formula  symmetry  method  effective mass of the electron polaron [m₀]
rhombohedral Fr4CdCl6  R-3c  ML-r²SCAN+rVV10 and r²SCAN  0.96
AcOCl  P4/nmm  ML-r2SCAN meta-GGA  0.93
monoclinic LaBiO2Se  P21/m  ML-r2SCAN meta-GGA  1.46
orthorhombic CuGe2O5  Pmmn  ML-r2SCAN meta-GGA  4.8
rhombohedral GaY3O6  R-3  ML-r2SCAN meta-GGA  0.66
orthorhombic Mo3W2F30  Pnma  ML-r2SCAN meta-GGA  14.0
GaSc3O6  P-1  ML-r2SCAN meta-GGA  1.98
tetragonal LiCd2AlS4  I-42m  ML-r2SCAN meta-GGA  0.293
monoclinic ScNa(CO3)2  C2/c  ML-r2SCAN meta-GGA  6.3
trigonal PuZrTeO6  P-31c  ML-r2SCAN meta-GGA  6.8
tetragonal CsNa2AlB2S6O24  P4/ncc  ML-r2SCAN meta-GGA  1.19
orthorhombic RbWSbO6  Ima2  ML-r2SCAN meta-GGA  4.7